Estimated by a model fitted to DFT

the monoclinic TaSe₃(101̄)/hexagonal CrSb(0001) interface was studied in ML-estimated r2SCAN+rVV10, where its work of separation equals 1.16 J/m2.

the tetragonal PdHg(110)/hexagonal WC(112̄0) interface was studied in ML-estimated r2SCAN+rVV10, where its work of separation equals 2.64 J/m2.

Within ML-estimated r2SCAN+rVV10, the oP₁₀-CrB₄(001)/orthorhombic PdF₄(010) interface (remark: this method failed a lab check: work of separation) is found to have a work of separation of 5.62 J/m2.

Within ML-estimated r2SCAN+rVV10, Pnma CuSbS2(001) on I41/a BaMoO4(001) is found to have a work of separation of 0.36 J/m2.

Within ML-estimated r2SCAN+rVV10, Imma Zn2SnO4(010) [spinel (110)] on Pnma BaCeO3(001) is found to have a work of separation of 1.84 J/m2.

Within ML-estimated r2SCAN+rVV10, an Y(0001) coating on SiC(112̄0) (4H type) (remark: this method failed its lab check) is found to have a work of separation of 3.34 J/m2.

Within ML-estimated r2SCAN+rVV10, the cubic V₃Si(100)/tetragonal Sr₄As₂O(001) interface (remark: this method failed a lab check: work of separation) is found to have a work of separation of 2.03 J/m2.

Within ML-estimated r2SCAN+rVV10, Fm-3m Co(100) on P42/n Zr3Ge(100) is found to have a work of separation of 3.79 J/m2.

Within ML-estimated r2SCAN+rVV10, the hexagonal NiAs(101̄1)/rutile-type IrO₂(101) interface is found to have a work of separation of 2.05 J/m2.

Within ML-estimated r2SCAN+rVV10, the hexagonal Nb₃S₄(101̄0)/cubic MgTe₂(100) interface (remark: this method failed a lab check: work of separation) is found to have a work of separation of 1.23 J/m2.

I4/mcm Ta5Si3(211) on I4/m Nb5Se4(110) was studied in ML-estimated r2SCAN+rVV10, where its work of separation equals 2.14 J/m2.

Within ML-estimated r2SCAN+rVV10, the orthorhombic ZrSi(001)/cubic CoSi₂(111) interface is found to have a work of separation of 2.85 J/m2.

Within ML-estimated r2SCAN+rVV10, the orthorhombic Cu₂GeTe₃(010)/cubic CrN(100) interface (remark: this method failed a lab check: work of separation) is found to have a work of separation of 0.77 J/m2.

Fm-3m SrSe(100) on I-42d CuAlS2(110) was studied in ML-estimated r2SCAN+rVV10, where its work of separation equals 0.51 J/m2.

Within ML-estimated r2SCAN+rVV10, the hexagonal WC(101̄0)/hexagonal Sr(101̄0) interface is found to have a work of separation of 2.68 J/m2.

Within ML-estimated r2SCAN+rVV10, the fcc Cu(111)/tetragonal PdHg(111) interface is found to have a work of separation of 2.61 J/m2.